Within ML-r2SCAN+rVV10, NiGe(101) on a Ge2Sb2Te5(0001) substrate, coincidence cell 2 (remark: this method failed a lab check) is found to have a work of separation of 1.04 J/m².
Within ML-r2SCAN+rVV10, I4/mmm Cs2HgO2(001) on F-43m BN(110) (remark: this method failed a lab check) is found to have a work of separation of 0.25 J/m².
cubic C(110) on a CaZnF4(101) substrate, coincidence cell 2 was studied in ML-r2SCAN+rVV10 (remark: this method failed a lab check), where its work of separation equals 0.69 J/m².
Within ML-r2SCAN+rVV10, P42/mnm SnO2(110) on C2/c Nb2O5(001) (remark: this method failed a lab check) is found to have a work of separation of 1.24 J/m².
Within ML-r2SCAN+rVV10, P42/mnm MgF2(100) on Pm-3m BaSnO3(110) (remark: this method failed a lab check) is found to have a work of separation of 1.70 J/m².
Within ML-r2SCAN+rVV10, Ti5Te4(100) on a CuBr(100) substrate (remark: this method failed a lab check) is found to have a work of separation of 0.52 J/m².
BaSrTi2O6(100) [perovskite (110)] on a PbBr2(100) substrate was studied in ML-r2SCAN+rVV10 (remark: this method failed a lab check), where its work of separation equals 0.71 J/m².
Within ML-r2SCAN+rVV10, Fm-3m Li2Te(110) on P21/c Pt5Se4(001) (remark: this method failed a lab check) is found to have a work of separation of 0.77 J/m².
I4/mmm NbPd3(112) on P-6m2 MoP(0001) was studied in ML-r2SCAN+rVV10 (remark: this method failed a lab check), where its work of separation equals 4.73 J/m².
K3OI(100) on a Pd3B(001) substrate was studied in ML-r2SCAN+rVV10 (remark: this method failed a lab check), where its work of separation equals 1.74 J/m².
Fm-3m Ag(100) on Fm-3m Pb(100) was studied in ML-r2SCAN+rVV10 (remark: this method failed a lab check), where its work of separation equals 1.50 J/m².
Within ML-r2SCAN+rVV10, NiSi(001) on a RuSb2(110) substrate, coincidence cell 2 (remark: this method failed a lab check) is found to have a work of separation of 1.90 J/m².
MoN(10-10) on a Ba2ZnAs2(010) substrate was studied in ML-r2SCAN+rVV10 (remark: this method failed a lab check), where its work of separation equals 1.31 J/m².
Within ML-r2SCAN+rVV10, CuPN2(100) on a Cd2GeAs4(001) substrate (remark: this method failed a lab check) is found to have a work of separation of 1.29 J/m².
Within ML-r2SCAN+rVV10, CdF2(111) on a LiTaO3(11-20) substrate (remark: this method failed a lab check) is found to have a work of separation of 1.74 J/m².
monoclinic MoO2(10-1) on a RbLuS2(0001) substrate was studied in ML-r2SCAN+rVV10 (remark: this method failed a lab check), where its work of separation equals 0.52 J/m².